Estimated by a model fitted to DFT

{"formula": "α-Al2O3", "case": "nearest-neighbor pair of an extra, interstitial copper atom and substitutional titanium on the aluminum sublattice", "xc": "ML-predicted HSE06", "reaction energy gain for Ti_Al(+1) + Cu_i(+3) → Ti_Al–Cu_i(+4) [eV]": -1.2}
{"formula": "zinc-blende SiC", "case": "B on the C sublattice paired with Sc occupying one Si site at nearest-neighbour distance", "xc": "ML-HSE06", "energy gain upon B_C(0) + Sc_Si(-1) → B_C–Sc_Si(-1) [eV]": 0.67}
{"formula": "polar orthorhombic HfO2", "case": "W_Hf substitutional defect directly beside one Br atom in place of a host O atom", "xc": "ML-HSE06", "binding energy (positive if they attract) (Br_O(+1) + W_Hf(-3) → Br_O–W_Hf(-2)) [eV]": 1.62}
{"formula": "w-AlN", "case": "complex of Si on the N sublattice and Y at a site normally held by Al at nearest-neighbour separation", "xc": "ML-HSE06", "defect-pair binding energy for Si_N(-1) + Y_Al(0) → Si_N–Y_Al(-1) [eV]": -0.04}
{"formula": "ZrO2", "sg": "P21/c", "case": "I substituting O and migrating via a O vacancy carrying total charge +3, monoclinic", "xc": "surrogate r2SCAN", "migration barrier [eV]": 2.43}
{"formula": "wurtzite GaN", "case": "-5 state of vacancy-mediated Li_Ga (V_Ga partner)", "xc": "ML-estimated HSE06", "kinetic barrier to long-range diffusion [eV]": 1.99}